Estimates for ideal, clean interfaces

formula  method  remark  result
orthorhombic Cu$_{2}$CdGeS$_{4}$(110) covered by bcc Ta(100)  ML-r²SCAN+rVV10  this method failed a lab check: work of separation  work of interfacial separation 3.34 J m-2
antiperovskite Sr$_{3}$BiN(110) covered by pyrochlore Ca$_{2}$Ta$_{2}$O$_{7}$(110)  ML-r²SCAN+rVV10  -  work of interfacial separation 0.98 J m-2
F-43m ScNiSb(110) on I-42m NiSi3P4(100)  ML-r²SCAN+rVV10  -  work of interfacial separation 1.83 J m-2
monoclinic In$_{6}$S$_{7}$(001) covered by orthorhombic YCuS$_{2}$(100)  ML-r²SCAN+rVV10  -  work of interfacial separation 0.62 J m-2
tetragonal HfSiS(001) covered by orthorhombic Mo$_{2}$C(111)  ML-r²SCAN+rVV10  -  work of interfacial separation 2 J m-2
Cu(111)/LaScO$_{3}$(001) (orthorhombic perovskite type)  ML-r²SCAN+rVV10  this method failed a lab check: a work of adhesion's change between two substrates  work of separation (WoS) 1.21 J m-2
cubic BAs(100) covered by rock-salt KI(100)  ML-r²SCAN+rVV10  -  work of interfacial separation 0.37 J m-2
cubic VN(100) covered by A15 Cr$_{3}$Si(100)  ML-r²SCAN+rVV10  -  work of interfacial separation 2.91 J m-2